Surrogate-model predictions

Calculations on a pair made of substitutional Sb on the Si site and substitutional Zn on the Si site (Sb_Si–Zn_Si) in zinc-blende SiGe (ordered alloy phase) with ML-DFT-HSE06 yield an E_bind (positive means attraction) for E_F at midgap of 0.58 eV.
Calculations on a pair made of F at an interstitial site and N at an interstitial site (F_i–N_i) in zinc-blende aluminum arsenide (F-43m, no. 216) with ML-estimated DFT-HSE06 yield an E_bind (positive means attraction) for (F_i-N_i)^{+} formed from F_i^{+} + N_i^{0} of 0.78 eV.
Calculations on a pair made of a vacant N site and a vacant O site (Vac_N–Vac_O) in sinoite (disilicon dinitride oxide) with estimated DFT-HSE06 yield an E_bind (positive means attraction) for neutral pair from neutral constituents of 0.64 eV.
Calculations on a pair made of substitutional Sr on the La site and substitutional W on the La site (Sr_La–W_La) in hexagonal lanthanum(III) oxide (P-3m1, no. 164) with ML-estimated DFT-HSE06 yield an E_bind (positive means attraction) for (Sr_La-W_La)^{4-} formed from Sr_La^{-} + W_La^{3-} of -0.18 eV.
Calculations on a pair made of substitutional F on the O site and substitutional Te on the O site (F_O–Te_O) in magnesia (Fm-3m, no. 225) with ML-DFT-HSE06 yield an E_bind (positive means attraction) for E_F at midgap of 0.32 eV.
Calculations on a pair made of substitutional I on the N site and substitutional Sn on the Al site (I_N–Sn_Al) in wurtzite aluminum nitride with ML-predicted DFT-HSE06 yield an E_bind (positive means attraction) for (I_N-Sn_Al)^{-} formed from I_N^{0} + Sn_Al^{-} of 1.06 eV.
With surrogate DFT-HSE06, we obtain for a pair made of substitutional Al on the Mo site and N at an interstitial site (Al_Mo–N_i) in molybdenite (molybdenum(IV) sulfide) (P63/mmc, no. 194) an E_bind (positive means attraction) for (Al_Mo-N_i)^{-} formed from Al_Mo^{2-} + N_i^{+} of 1.67 eV.
With ML-estimated DFT-HSE06, we obtain for a pair made of substitutional Mo on the Ga site and substitutional Zr on the Ga site (Mo_Ga–Zr_Ga) in zinc-blende gallium(III) arsenide an E_bind (positive means attraction) for E_F at midgap of 0.06 eV.
With estimated DFT-HSE06, we obtain for In on Ge's site next to Y on Ge's site in alpha-quartz GeO2 (P3121) an E_bind (positive means attraction) for (In_Ge-Y_Ge)^{+} formed from In_Ge^{0} + Y_Ge^{+} of 1.36 eV.
With ML-DFT-HSE06, we obtain for a pair made of a vacant Si site and K at an interstitial site (Vac_Si–K_i) in alpha-quartz silicon dioxide an E_bind (positive means attraction) for E_F at midgap of 3.82 eV.
With ML-predicted DFT-HSE06, we obtain for a pair made of substitutional N on the O site and substitutional Si on the Zr site (N_O–Si_Zr) in HZO (Pc, no. 7) (ordered alloy phase) an E_bind (positive means attraction) for (N_O-Si_Zr)^{7+} formed from N_O^{5+} + Si_Zr^{+} + h⁺ of 3.07 eV.
Calculations on a pair made of substitutional Sn on the C site and substitutional Zn on the C site (Sn_C–Zn_C) in 4H-silicon carbide (P63mc, no. 186) with estimated DFT-HSE06 yield an E_bind (positive means attraction) for neutral pair from neutral constituents of 1.03 eV.
Calculations on As on Hf's site next to C on O's site in HfO2 (Pca21) with ML-predicted DFT-HSE06 yield an E_bind (positive means attraction) for (As_Hf-C_O)^{3-} formed from As_Hf^{-} + C_O^{2-} of 0.7 eV.
With ML-DFT-HSE06, we obtain for a pair made of substitutional C on the O site and substitutional C on the O site (C_O–C_O) in zincite (zinc(II) oxide) an E_bind (positive means attraction) for (C_O-C_O)^{-} formed from C_O^{-} + C_O^{0} of 1.18 eV.
Calculations on a pair made of substitutional Si on the N site and a vacant Ga site (Si_N–Vac_Ga) in wurtzite gallium(III) nitride with ML-DFT-HSE06 yield an E_bind (positive means attraction) for neutral pair from neutral constituents of 4.69 eV.
With estimated DFT-HSE06, we obtain for a pair made of substitutional Ga on the O site and substitutional W on the Zr site (Ga_O–W_Zr) in monoclinic zirconium oxide an E_bind (positive means attraction) for (Ga_O-W_Zr)^{5+} formed from Ga_O^{3+} + W_Zr^{2+} of -0.5 eV.
With ML-predicted DFT-HSE06, we obtain for a pair made of substitutional P and Co at an interstitial site (P_Si–Co_i) in diamond cubic silicon (Fd-3m, no. 227) an E_bind (positive means attraction) for (P_Si-Co_i)^{2+} formed from P_Si^{+} + Co_i^{+} of -0.53 eV.
Calculations on Si on C's site next to interstitial vanadium (V, which isn't a vacancy) in C (Fd-3m) with ML-predicted DFT-HSE06 yield an E_bind (positive means attraction) for (Si_C-vanadium_i)^{2+} formed from Si_C^{0} + vanadium_i^{2+} of 0.28 eV.
With surrogate DFT-HSE06, we obtain for a pair made of substitutional Cl on the S site and substitutional Zr on the Zn site (Cl_S–Zr_Zn) in zinc-blende ZnS an E_bind (positive means attraction) for E_F at the CBM of 0.4 eV.
With estimated DFT-HSE06, we obtain for a pair made of Li at an interstitial site and Ni at an interstitial site (Li_i–Ni_i) in anatase (titania) an E_bind (positive means attraction) for (Li_i-Ni_i)^{2+} formed from Li_i^{+} + Ni_i^{+} of -0.07 eV.
With ML-estimated DFT-HSE06, we obtain for Li on Al's site next to Ta on Al's site in alpha-Al2O3 (R-3c) an E_bind (positive means attraction) for (Li_Al-Ta_Al)^{3-} formed from Li_Al^{2-} + Ta_Al^{-} of -0.48 eV.
Calculations on a pair made of substitutional F on the P site and substitutional Ge on the Ga site (F_P–Ge_Ga) in zinc-blende gallium(III) phosphide (F-43m, no. 216) with ML-estimated DFT-HSE06 yield an E_bind (positive means attraction) for (F_P-Ge_Ga)^{2+} formed from F_P^{+} + Ge_Ga^{+} of -0.04 eV.
Calculations on a pair made of substitutional Mg on the Ga site and substitutional Ta on the In site (Mg_Ga–Ta_In) in IGZO (P2/m, no. 10) (ordered alloy phase) with estimated DFT-HSE06 yield an E_bind (positive means attraction) for neutral pair from neutral constituents of 3.27 eV.
With ML-DFT-HSE06, we obtain for a pair made of substitutional Cd on the Sn site and substitutional Li on the Sn site (Cd_Sn–Li_Sn) in tetragonal rutile stannic oxide an E_bind (positive means attraction) for (Cd_Sn-Li_Sn)^{3-} formed from Cd_Sn^{2-} + Li_Sn^{-} of 0.04 eV.